A fitted model's guesses for known or invented materials.

## Mg in Cu at 600 K
ML-DFT (r2SCAN) results
free energy of segregation to grain boundaries: -0.46 eV

## Zr4PN2(130) surface in Cmcm, orthorhombic
ML-DFT (r2SCAN) results
work function: 3.25 eV

## a-Sb37Ge30S27Mg6
ML-r2SCAN with HSE06's shift results
remark: a learned potential made the glass; this method failed a lab check
predicted Tauc gap: 0.44 eV

## TlCdZrF7 in Cmcm
an ML model of an optimally tuned hybrid with spin-orbit coupling results
predicted band gap: 8.08 eV

## ZrMnCa2O6 in P21/c, monoclinic
ML-DFT (r2SCAN) results
formation energy: -3.09 eV per atom

## face-centered cubic Au(111)/tetragonal SrMoO4(001)
ML-r2SCAN+rVV10 with HSE06 band edges results
remark: this method failed a lab check
electron barrier: 1.56 eV

## bilayer LuOBr
ML-r2SCAN+rVV10 results
remark: this method failed a lab check
work of separation: 0.272 J/m²

## HfSc2Ge2 in Im-3, cubic, Sc–Hf exchange defect, charge: 0
ML-DFT (r2SCAN) results
energy to exchange two nearby atoms: 0.21 eV